Approximate values from a learned model for known or invented materials.

[ML-r²SCAN, quasi-harmonic to first order] Mo2Y5O12 in #3: mean linear thermal expansion coefficient at room temperature from r2SCAN = 6.8 ppm/°C
[ML-DFT (r2SCAN)] La3Ba5Ge6As3O17 in #2: ΔH_f = -2.46 eV per atom
[ML-DFT (r2SCAN)] PtAl on top of a-Al2O3 (remark: a learned potential made the glass): work per unit area to separate the interface without relaxation = 1.73 J/m^2
[ML-DFT (r2SCAN)] Mg2YAl in R-3m: estimated bandgap energy = 0.00 eV
[ML-DFT (r2SCAN)] Ca4MnO5 in I4/m (remark: without LO-TO splitting): top zone-centre optical mode = 456 1/cm
[ML-r²SCAN+rVV10 with HSE06 band edges] cubic RuAl(110)/rhombohedral In6WO12(11-20) contact (remark: this method failed a lab check): Schottky barrier height for electrons = 0.42 eV
[ML-r²SCAN+rVV10] ZrBr2Cl6 in #15: electron effective mass m* = 4.2 m0
[ML-r²SCAN+U] Ti2ZrO6 in #6: hole eff. mass = 2.73 m0